Machine-learning estimates, not calculations

* P-4m2 AlInAs2(100) [zincblende (110)] on R-3m RbDyS2(10-14): ML-r2SCAN+rVV10 interfacial work of separation 0.7 J/m2
* P63/mmc Ti2GaN(0001) on P213 PdGa(100): ML-r2SCAN+rVV10 interfacial work of separation 3.7 J/m2
* ZnP2(001) (P43212) on top of LuNbO4(010) (C2/c): ML-r2SCAN+rVV10 interfacial work of separation 0.8 J/m2
* Ti9Se2(010) (Pbam) on top of VP(10-10) (P63/mmc): ML-r2SCAN+rVV10 interfacial work of separation 2.1 J/m2
* MgPd(100) (Pm-3m) on top of NbRuSb(100) (F-43m): ML-r2SCAN+rVV10 (remark: this method failed a lab check: work of separation) interfacial work of separation 2.7 J/m2
* Pd(100) (Fm-3m) on top of Ni2B(101) (I4/mcm): ML-r2SCAN+rVV10 interfacial work of separation 4 J/m2
* CaAg(001) (Cmcm) on top of CdCN2(11-20) (R-3m): ML-r2SCAN+rVV10 (remark: this method failed a lab check: work of separation) interfacial work of separation 1.6 J/m2
* HfO2(010) (Pbca) on top of Bi2Te2Se(0001) (R-3m): ML-r2SCAN+rVV10 interfacial work of separation 0.4 J/m2
* P63/mmc Nb2GaC(0001) on P63mc MoN(11-20): ML-r2SCAN+rVV10 interfacial work of separation 4.4 J/m2
* BaTe2(101) (I4/mcm) on top of AlP(100) (F-43m): ML-r2SCAN+rVV10 interfacial work of separation 0.9 J/m2
* Mo2C(111) (Pbcn) on top of W(100) (Im-3m): ML-r2SCAN+rVV10 interfacial work of separation 5.9 J/m2
* RuAl(110) (Pm-3m) on top of MgPdF6(0001) (R-3): ML-r2SCAN+rVV10 (remark: this method failed a lab check: work of separation) interfacial work of separation 3.6 J/m2